ML-DFT-r2SCAN gives ordered ZnGa₁.₅Al₀.₅O₄ (R3̄m) an electron band mass of 0.29 mₑ. ML-DFT-r2SCAN gives Ba₂Cl₈In (P1̄) an electron band mass of 13.0 mₑ. ML-r2SCAN+rVV10 predicts that C₁₄H₁₃PS (P2₁) has an electron band mass of 4.8 mₑ. ML-r2SCAN+rVV10 predicts that Ca₂Cl₉Cs₃Hg (P3̄m1) has an electron band mass of 0.67 mₑ.